According to ML-r2SCAN meta-GGA, the (11-24) surface of BaZr2Ir3PoAl2 (P3m1) has an E_vac − EF of 3.34 eV.

According to ML-r2SCAN+rVV10, the (113) surface of Lu2ZnSb4 (P-4m2) has an E_vac − EF of 4.49 eV.

According to ML-r2SCAN+rVV10, the CsZr3Te2(001) surface (Cmcm) has an E_vac − EF of 2.35 eV.

According to ML-r2SCAN meta-GGA, the Hf3Te(023) surface (Cmcm) has an E_vac − EF of 3.78 eV.

According to ML-r2SCAN meta-GGA, the V2W(116) surface (I4/mmm) has an E_vac − EF of 4.08 eV.

According to ML-r2SCAN meta-GGA, the Mg2B(110) surface (I41/amd) has an E_vac − EF of 3.50 eV.

According to ML-r2SCAN meta-GGA, the Ti6IrCa(111) surface (Pm-3) has an E_vac − EF of 3.04 eV.

At the ML-DFT (PBEsol) level, the BaRu3Zn2(10-11) surface (P6/mmm) shows an E_vac − EF of 3.42 eV.

According to ML-r2SCAN+rVV10, the (100) surface of Ta3Pd (Pm-3n) has an E_vac − EF of 4.26 eV.

At the ML-r2SCAN meta-GGA level, the K2Mg2P(0001) surface (R-3m) shows an E_vac − EF of 2.53 eV.

At the ML-r2SCAN meta-GGA level, the La2Pd3Ga2(112) surface (Cmcm) shows an E_vac − EF of 3.36 eV.

At the ML-r2SCAN+rVV10 level, the AuTiP2(01-12) surface (P-3m1) shows an E_vac − EF of 4.89 eV.